Within ML-r²SCAN, a neutral vacancy on the oxygen sublattice in rhombohedral Gd6CrO12 (space group R-3) (O-rich) is found to have a formation energy E_f of 1.60 eV. A neutral vacancy on the manganese sublattice in rhombohedral Ca3MnN3 (space group R-3c) (Mn-rich) was studied in ML-r²SCAN, where its formation energy E_f equals 4.03 eV. Within ML-r²SCAN, a neutral Mn vacancy in NaCeMnWO6 (space group R3m) (Mn-rich) is found to have a formation energy E_f of 1.82 eV. A neutral Li vacancy in Li3Mn8Al5 (space group I4/mmm) (Li-rich) was studied in ML-r²SCAN, where its formation energy E_f equals 0.94 eV. A neutral vacancy on the dysprosium sublattice in cubic Dy4MgAl12 (space group Im-3m) (Dy-rich) was studied in ML-r²SCAN, where its formation energy E_f equals 2.82 eV. Within ML-r²SCAN, a neutral vacancy on the silicon sublattice in rhombohedral MgAg3Si7 (space group R-3c) (Si-rich) is found to have a formation energy E_f of 1.03 eV. A neutral vacancy on the molybdenum sublattice in tetragonal MoAl4 (space group I4/m) (Mo-rich) was studied in ML-r²SCAN, where its formation energy E_f equals 2.60 eV. Within ML-r²SCAN, a neutral vacancy on the lanthanum sublattice in hexagonal LaIr5 (space group P6/mmm) (La-rich) is found to have a formation energy E_f of 5.67 eV. Within ML-r²SCAN, a neutral Ni vacancy in Ni2MnAu (space group Fm-3m) (Ni-rich) is found to have a formation energy E_f of 0.76 eV. Within ML-r²SCAN, a neutral vacancy on the phosphorus sublattice in β-dizirconium oxide phosphate (P-rich) is found to have a formation energy E_f of 12.95 eV. A neutral vacancy on the titanium sublattice in orthorhombic Sc2Ti2Ge3 (space group Cmcm) (Ti-rich) was studied in ML-r²SCAN, where its formation energy E_f equals 2.30 eV. Within ML-r²SCAN, a neutral vacancy on the cobalt sublattice in cubic La2Y3ZnCo4Ir8 (space group Fm-3m) (Co-rich) is found to have a formation energy E_f of 0.80 eV. A neutral vacancy on the cadmium sublattice in tetragonal CdGa2SiN4 (space group I-42m) (Cd-rich) was studied in ML-r²SCAN, where its formation energy E_f equals 4.13 eV. Within ML-r²SCAN, a neutral vacancy on the oxygen sublattice in triclinic PbBi2O4 (space group P1) (O-rich) is found to have a formation energy E_f of 2.90 eV. A neutral La vacancy in BaLa2Te3 (space group P-3m1) (La-rich) was studied in ML-r2SCAN+rVV10, where its formation energy E_f equals 2.15 eV. Within ML-r2SCAN+rVV10, a neutral P vacancy in Ba4Dy3BiP2O4 (space group I4/mmm) (P-rich) is found to have a formation energy E_f of 3.89 eV. Within ML-r²SCAN, a neutral O vacancy in Ba4Na2Cu7O15 (space group Cmmm) (O-rich) is found to have a formation energy E_f of 0.63 eV. A neutral O vacancy in Pb2WO2(PO4)2 (space group P-1) (O-rich) was studied in ML-r²SCAN, where its formation energy E_f equals 4.26 eV. A neutral vacancy on the oxygen sublattice in trigonal FeInTeO6 (space group P321) (O-rich) was studied in ML-r2SCAN+rVV10, where its formation energy E_f equals 3.14 eV. Within ML-r²SCAN, a neutral vacancy on the selenium sublattice in monoclinic CrSnSe2 (space group P21/m) (Se-rich) is found to have a formation energy E_f of 2.34 eV. Within ML-r²SCAN, a neutral vacancy on the tin sublattice in orthorhombic Ba2Ac9Sn3C15 (space group Cmcm) (Sn-rich) is found to have a formation energy E_f of 1.79 eV. A neutral vacancy on the lanthanum sublattice in cubic LaCu4P12 (space group Im-3) (La-rich) was studied in ML-r²SCAN, where its formation energy E_f equals 4.65 eV. A neutral vacancy on the selenium sublattice in orthorhombic Cs2RuSe4 (space group Pnma) (Se-rich) was studied in ML-r²SCAN, where its formation energy E_f equals 1.20 eV. Within ML-r²SCAN, a neutral Pd vacancy in V2PdPt5 (space group Pbam) (Pd-rich) is found to have a formation energy E_f of 1.56 eV. A neutral Ir vacancy in Mo2Ir (space group Pbcn) (Ir-rich) was studied in ML-r²SCAN, where its formation energy E_f equals 3.58 eV. Within ML-r²SCAN, a neutral Ta vacancy in AgTaS3 (space group P-1) (Ta-rich) is found to have a formation energy E_f of 5.51 eV. Within ML-r²SCAN, a neutral S vacancy in SrYCuS3 (space group Pnma) (S-rich) is found to have a formation energy E_f of 4.04 eV. A neutral vacancy on the cobalt sublattice in hexagonal MnCo6P4 (space group P-6m2) (Co-rich) was studied in ML-r²SCAN, where its formation energy E_f equals 0.68 eV. A neutral vacancy on the oxygen sublattice in triclinic U6O7 (space group P-1) (O-rich) was studied in ML-r²SCAN, where its formation energy E_f equals 6.18 eV. Within ML-r2SCAN+rVV10, a neutral vacancy on the selenium sublattice in tetragonal AgCuIn2Se4 (space group I-42m) (Se-rich) is found to have a formation energy E_f of 2.23 eV. A neutral vacancy on the hafnium sublattice in orthorhombic HfCuAl2 (space group Cmcm) (Hf-rich) was studied in ML-r²SCAN, where its formation energy E_f equals 3.08 eV. A neutral O vacancy in Ga2TaO5 (space group Pc) (O-rich) was studied in ML-r²SCAN, where its formation energy E_f equals 4.32 eV.